Surrogate-model predictions

| compound | symmetry | case | functional | remark | result |
|---|---|---|---|---|---|
| o-HfO2 | Pca21 | nearest-neighbor pair of a Mn interstitial and a Si_Hf substitution | ML-HSE06 | shallow levels aren't counted | charge transition level (+3/+2) below the conduction band minimum 3.73 eV |
| 4H-SiC | - | substitutional Pd on the C site with As at a site normally held by C as its nearest neighbour | estimated HSE06 | shallow levels aren't counted | ε(0/-1) measured down from the conduction band edge 0.7 eV |
| bixbyite In2O3 | - | substitutional Si on the In site next to a single S atom replacing O | ML-HSE06 | shallow levels aren't counted | +5/+3 level below the conduction band minimum 1.79 eV |